* Pt₂Cu₅Si in #55: ML-DFT-r2SCAN interband ε_2 at 3 eV 10.0
* ScGa6 in P4/nbm: ML-DFT-r2SCAN interband ε_2 at 3 eV 24.9
* Sc₁₆Al₄₇Si in #139: ML-DFT-r2SCAN interband ε_2 at 3 eV 19.6
* CaScIr in #62: ML-DFT-r2SCAN interband ε_2 at 3 eV 13.3
* Y₄TiSeS₂ in #10: ML-DFT-r2SCAN interband ε_2 at 3 eV 6.75
* Ni₈In in #139: ML-DFT-r2SCAN interband ε_2 at 3 eV 9.5
* TaZn₃Ni₃ in #139: ML-DFT-r2SCAN interband ε_2 at 3 eV 16.9
* Yb₂FeSi₂ in #12: ML-DFT-r2SCAN interband ε_2 at 3 eV 11.6
* BeFe₉Ge₂N₆ in #194: ML-r2SCAN+rVV10 interband ε_2 at 3 eV 13.9
* Ir₂BeSi in #225: ML-DFT-r2SCAN interband ε_2 at 3 eV 13.2
* Sc₃Sb₃PdPtCu in #174: ML-DFT-r2SCAN interband ε_2 at 3 eV 15.9
* V₃Mo₈ in #12: ML-DFT-r2SCAN interband ε_2 at 3 eV 23.7